Estimated by a model fitted to DFT

monoclinic HfO2, extra Co atom between lattice sites adjacent to a single Sn atom replacing Hf by ML-estimated HSE06 -> binding energy of the +3 complex 0.2 eV
hexagonal La2O3 in P-3m1, C-on-O substitution paired with one La atom in an interstitial position at nearest-neighbour distance by ML-predicted HSE06 (remark: shallow levels aren't counted) -> position of the -1/-3 level above the VBM 5.27 eV
InP, C_P–V_P pair in the 0 charge state, zinc-blende by ML-predicted r2SCAN -> long-range migration barrier 2.22 eV
ZnTe in F-43m, +1 state of Te-site As with an adjacent Te vacancy, zinc-blende by ML-predicted r2SCAN -> activation energy for migration 1.52 eV
monoclinic ZrO2, Fe on Zr moving with a neighbouring V_Zr [-4] by estimated r2SCAN -> migration enthalpy 2.34 eV
bixbyite Y2O3, complex of Se on the O sublattice and an interstitial O atom at nearest-neighbour separation by ML-HSE06 (remark: shallow levels aren't counted) -> position of the 0/-2 level above the VBM 2.7 eV
4H-SiC in P63mc, As on C's site next to a vacancy of Si by surrogate HSE06 -> binding energy (positive if they attract) (As_C(+1) + v_Si(0) → As_C–v_Si(+1)) 2.16 eV
wurtzite GaN in P63mc, C occupying one N site with a single Hf atom replacing Ga as its nearest neighbour by ML-predicted HSE06 -> binding energy at E_F = the conduction band's bottom 0.5 eV
HfZrO4 in Pc, Na occupying one Hf site in the first coordination shell of Fe substituting for Hf, an ordered alloy by ML-HSE06 (remark: shallow levels aren't counted) -> transition level for -1/-2 relative to the VBM 1.29 eV
zinc-blende GaSb, complex of lithium at a gallium site and a vacant gallium site by ML-predicted HSE06 -> binding energy (attraction positive) for Li_Ga(-2) + v_Ga(-2) → Li_Ga–v_Ga(-4) -0.55 eV
MgO in Fm-3m, +2 state of Te_O–V_O pair, rock-salt by ML-HSE06 -> migration energy 3.37 eV
InGaZnO4 in P2/m, Fe occupying one Ga site immediately neighbouring an interstitial F atom, an ordered alloy by surrogate HSE06 (remark: shallow levels aren't counted) -> ε(+1/0) referenced to the valence band edge 0.31 eV
α-Al2O3, B on Al's site next to Li on Al's site by surrogate HSE06 (remark: shallow levels aren't counted) -> -1/-2 charge-state transition energy above the VBM 2.01 eV
SiGe, ordered as zinc blende (the real alloy is random), 1NN complex of the La_Ge substitutional defect with one N atom in place of a host Ge atom by surrogate HSE06 -> binding energy of the pair in charge state -2 0.78 eV
Sc2O3 in Ia-3, nickel migration by the interstitial mechanism, bixbyite, charge +1 by surrogate r2SCAN -> energy barrier for diffusion (excluding formation) 1.01 eV
zinc-blende GaP, W_i in the +2 charge state by estimated r2SCAN -> migration barrier 1.45 eV
ZB GaAs, Na_Ga substitutional defect adjacent to a single Cu atom replacing Ga by ML-predicted HSE06 (remark: shallow levels aren't counted) -> transition level below conduction band (0/-1) 1.13 eV
ZnS, As_S–V_S pair in the +1 charge state, zinc-blende by ML-r2SCAN -> activation energy for migration 1.79 eV
rutile SnO2 in P42/mnm, complex of B replacing a Sn atom and La at a Sn site by estimated HSE06 (remark: shallow levels aren't counted) -> transition level above valence band (+1/0) 0.57 eV
bixbyite In2O3 in Ia-3, Be on In's site next to interstitial O by ML-HSE06 (remark: shallow levels aren't counted) -> energy of the +1/0 transition below the conduction band bottom 1.23 eV
α-quartz SiO2, nearest-neighbor pair of interstitial beryllium and substitutional lithium on the silicon sublattice by surrogate HSE06 -> binding energy (positive if they attract) (Li_Si(-2) + Be_i(+2) → Li_Si–Be_i(0)) 4.71 eV
HfSiO4 in I41/amd, substitutional Sr on the Si site directly beside Re substituting for Hf by ML-HSE06 -> binding energy (positive if they attract) (Re_Hf(+2) + Sr_Si(0) → Re_Hf–Sr_Si(+2)) 1.53 eV
diamond cubic Si, nearest-neighbour configuration of one N atom in an interstitial position and the Ag_Si substitutional defect by ML-estimated HSE06 (remark: shallow levels aren't counted) -> E_C − ε(0/-1) 0.36 eV
diamond, nearest-neighbour pair of interstitial H and Fe at an interstitial site by ML-predicted HSE06 (remark: shallow levels aren't counted) -> 0/-1 charge-state transition energy above the VBM 5.14 eV